Machine-learning estimates, not calculations

[ML-r²SCAN+rVV10] R-3c Ti2O3(01-12) on P21 HfZrO4(10-2) [ferroelectric hafnia (210)] (remark: this method failed a lab check: work of separation): work of separation = 2.22 J m-2
[ML-r²SCAN+rVV10] I4/mcm Ta2Ni(211) on Pm-3m BaMoO3(111): work of separation = 3.58 J m-2
[ML-r²SCAN+rVV10] MoC (10-11) on BaTe2 (100) (remark: this method failed a lab check: work of separation): work of separation = 1.57 J m-2
[ML-r²SCAN+rVV10] PdHg (111) on PdCu3 (100): work of separation = 2.83 J m-2
[ML-r²SCAN+rVV10] HfSi (210) on SrTe (100) (remark: this method failed a lab check: work of separation): work of separation = 0.74 J m-2
[ML-r²SCAN+rVV10] hexagonal CdSe (0001)A on Li2O (111): work of separation = 0.37 J m-2
[ML-r²SCAN+rVV10] P6/mmm AlB2(0001) on Cmcm ZrTe5(010): work of separation = 0.58 J m-2
[ML-r²SCAN+rVV10] TaAs (103) on cubic C (100) (remark: this method failed a lab check: work of separation): work of separation = 2.24 J m-2